All results below come from a machine-learned surrogate that estimates what the named method would give; none is a calculation or measurement. Some random noise has been added.

Using ML-estimated HSE06, we find that the binding energy of the added interstitial for the defect in Ge (Fd-3m) made by adding an interstitial Ti atom to the dopant-decorated vacancy As2V (remark: all defects neutral) is 3.0 eV.
For a vacancy decorated with two Al on adjacent substitutional sites in germanium with the S interstitial attached, the attachment energy (one extra neutral interstitial joining a neutral cluster, positive if bound) expected from ML-estimated HSE06 is 4.6 eV.
This section concerns a complex of Y occupying one Si site and one N atom in place of a host Si atom at nearest-neighbour separation in silicon (remark: all defects neutral), whose pairwise binding energy in ML-estimated HSE06 is 3.5 eV.
ML-estimated r2SCAN+rVV10 predicts the relaxed work of separation (cost per unit area of detaching the film, with the impurity on the more favourable face) for a layer of Au(001) on a substrate of Ta2B(101) (CuAl2 structure) with 3.1e14 atoms/cm² of Al sandwiched between them (remark: this method has passed no lab check, and failed one on pairs that react) to be 3.4 J/m².
